To the reader: each result here is what a machine-learned model estimates the named functional would give, not a calculation or measurement. Some random noise has been added.

For reference, the ML-estimated HSE06 binding energy of the complex (neutral pair from neutral constituents, > 0 is attractive) for Se on O's site next to interstitial S in HfSiO4 (I41/amd) is 1.09 eV.
Estimated binding energy (cost of moving the two defects far apart, all species neutral) for the nearest-neighbour pair of substitutional Bi on the S site and the Te-on-S substitution in monolayer MoS₂ (ML-estimated HSE06): -0.02 eV.
Checked the ML-estimated HSE06 E_bind (neutral pair from neutral constituents, energy cost of separating the pair) for interstitial Mn next to interstitial Zn in CuAu-I ordered InGaAs2 (P-4m2, an ordered alloy) and got about 1.5 eV.
In this work, the pair binding energy (neutral defects, positive if bound) for a complex of a P-for-O substitution and the Au interstitial (P_O–Auᵢ) in ZrSiO₄ (I4₁/amd) at the ML-estimated HSE06 level is 2.3 eV.
The ML-estimated HSE06 number for the complex binding energy (neutral defects, energy released on pairing) of interstitial Al next to interstitial Cr in β-Ga2O3 (C2/m) is -0.6 eV.
The pair binding energy (positive means attraction) for neutral defects for a substitutional chlorine impurity at the oxygen site adjacent to a substitutional magnesium impurity at the silicon site in Si₂N₂O (Cmc2₁), according to ML-estimated HSE06, is 5.9 eV.
Our ML-estimated HSE06 estimate of the binding energy of the complex (neutral defects, energy released on pairing) for Co on Ti's site next to interstitial Ag in anatase TiO2 (I41/amd) is 3.20 eV.
The pair binding energy for neutral defects (energy cost of separating the pair) that ML-estimated HSE06 assigns to interstitial Al next to interstitial Zr in ZnTe (F-43m) is 0.6 eV.
According to ML-estimated HSE06, the binding energy (positive if they attract) (between neutral defects) for interstitial Ag next to interstitial Mn in InGaZnO4 (P2/m, an ordered alloy) equals 0.2 eV.
The association energy (energy released on pairing) for neutral defects that ML-estimated HSE06 assigns to interstitial Cu next to interstitial Ta in h-BN (P63/mmc) is 1.8 eV.
Within the ML-estimated HSE06 approximation, the pair binding energy for neutral pair from neutral constituents (positive if bound) for a Pd_W-Te_Se pair in 2H-WSe₂ (P6₃/mmc) takes the value 0.8 eV.
The predicted binding energy (positive if they attract) (between neutral defects) for a complex of a Hf atom occupying a B lattice site and a vacant As site in cubic BAs, using ML-estimated HSE06, is 4.2 eV.
We consider the (Ni_{Sc}–Bᵢ) defect complex in C-type Sc₂O₃, for which the ML-estimated HSE06 E_b (positive if bound) for neutral pair from neutral constituents is 3.8 eV.
The complex binding energy for neutral defects (positive = bound) for an Y-on-Si substitution next to a C-on-N substitution in sinoite (Si$_{2}$N$_{2}$O), according to ML-estimated HSE06, is 0.4 eV.
ML-estimated HSE06 predicts the binding energy for neutral defects (positive means attraction) for an Y_Hf-Cuᵢ pair in m-HfO₂ to be 5.3 eV.
